formula & space group & system & theory & remark & result \\
\hline
Au2GeSe3 & P2_1/c & - & ML-r²SCAN & - & estimated energy band gap 1.26 eV \\
Sr0.5Pb0.5SnO3–Ba0.5Pb0.5SnO3 heterointerface on a (001) LaScO3 substrate & - & - & an ML model of a dielectric-dependent hybrid+SOC & this method failed a lab check & valence band discontinuity ΔEv (positive if higher in Sr0.5Pb0.5SnO3) 0.43 eV \\
Zn2Ag4Ba & I4/mmm & - & ML-r²SCAN & - & resistivity ρ at 300 K 23.7 uOhm cm \\
Al2Ca2O5 & Fmmm & point defect F_O, in the growth that favours it most & ML-r²SCAN with HSE06 band edges & further charges may be stable & defect formation energy E^f for a mid-gap Fermi level -0.23 eV \\
Cd0.3125Mg0.6875S–Si0.5Ge0.4375Sn0.0625 heterointerface on a (001) In0.3125Ga0.6875P substrate & - & - & ML-HSE06+SOC & this method failed a lab check & valence band discontinuity ΔEv (positive if higher in Cd0.3125Mg0.6875S) -2.22 eV \\
Ag(Br) alloy at 600 K & - & - & ML-r²SCAN & - & GB segregation free energy -0.53 eV \\
HfAlC & Pmma & - & ML-GGA-PBEsol & - & formation energy per atom -0.59 eV/atom \\
Al2CTe & I-42d & (110) surface & ML-r²SCAN+rVV10 & - & ionization potential (IP) 5.12 eV \\
Ti4Ge3Si & P21/m & - & ML-r²SCAN & - & elastic shear modulus 86 GPa \\
Ba in Pt at 850 K & - & - & ML-r²SCAN & - & GB segregation free energy -1.91 eV \\
Mg2BaP2 & P-3m1 & point defect C_P & ML-r²SCAN+rVV10 with HSE06 band edges & further charges may be stable & transition level ε(+/0) measured from the VBM 0.20 eV \\
Mg23Ca6N & Fm-3m & - & ML-r²SCAN, quasi-harmonic to first order & - & mean linear thermal expansion coefficient at 300 K from r2SCAN 18.6 10⁻⁶/K \\
CuTi5Sb2 & I4/mcm & (100) slab & ML-r²SCAN & - & surface formation energy 1.45 J/m2 \\
ULi4O5 & I4/m & point defect Ni_Li & ML-HSE & further charges may be stable & transition level ε(+/0) measured from the VBM 2.79 eV \\
amorphous Ge6As29Te53S12 (at.%) & - & - & an ML model of a learned potential & - & mass per unit volume 5.01 g/cm³ \\
Au7Cu33 & P1 & (012) slab & ML-r²SCAN & - & energy of adsorption of CO (r²SCAN meta-GGA) -1.05 eV \\
amorphous Si0.63Al0.37O1.15N0.45 & - & - & an ML model of a learned potential & - & mass per unit volume 2.68 g/cm³ \\
amorphous (ZrO2)0.402(TiO2)0.328(GeO2)0.212(Y2O3)0.058 & - & - & ML-r²SCAN & a learned potential made the glass & static dielectric constant 19.8 \\
InSiTe3(0001) [P-31m] on an Ag(111) [Fm-3m] substrate & - & - & ML-r²SCAN+rVV10 & this method failed a lab check & interfacial work of separation 0.93 J/m2 \\
amorphous (SiO2)0.788(P2O5)0.133(Al2O3)0.042(B2O3)0.036 & - & - & ML-r²SCAN+rVV10 & a learned potential made the glass & modulus of elasticity in tension 60 GPa \\
SnAgLa3Se7 & P6_3 & (11-20) slab, from the bulk band edges & ML-HSE & - & ionization potential (IP) 5.00 eV \\
Sn3AsO4F3 & R3 & - & ML-r²SCAN & - & bulk elastic modulus 15.6 GPa \\
In0.1875Ga0.8125P0.8125Sb0.1875/In0.375Al0.625As0.875P0.125 on AlAs(001) & - & - & ML-HSE06+SOC & this method failed a lab check & conduction band discontinuity ΔEc (positive if higher in In0.375Al0.625As0.875P0.125) -0.02 eV \\
MoP2O8 & P-3m1 & - & ML-r²SCAN+rVV10 & - & formation energy per atom -2.15 eV/atom \\
amorphous Nb42Fe28B30 (at.%) & - & - & ML-r²SCAN & a learned potential made the glass & density (d) 7.60 g/cm³ \\
LaSc4P2 & P42/mnm & - & ML-r²SCAN & - & resistivity ρ at 300 K 110 uOhm cm \\
F-terminated diamond(100) covered by ZrB2 & - & - & ML-r²SCAN with HSE06 band edges & this method failed a lab check & n-type Schottky barrier height 0.98 eV \\
TaS3 & P2_1/m & (100) slab & ML-r²SCAN+rVV10 & - & surface formation energy 0.23 J/m2 \\
TiAl(101) coating on SiO2(111) (α-cristobalite type) & - & - & ML-r²SCAN+rVV10 with HSE06 band edges & - & n-type Schottky barrier height 3.95 eV \\
Ba3P2O6 & P-1 & point defect N_O, in the growth that favours it most & ML-r²SCAN with HSE06 band edges & further charges may be stable & defect formation energy E^f for a mid-gap Fermi level 0.72 eV \\
CuAu3(100) [Pm-3m] on a ZnS(110) [F-43m] substrate & - & - & ML-r²SCAN+rVV10 & this method failed a lab check & interfacial work of separation 1.12 J/m2 \\
MgVZn2TeWO10 & P2_1 & - & ML-r²SCAN+U & - & hole mass 14.4 m_e \\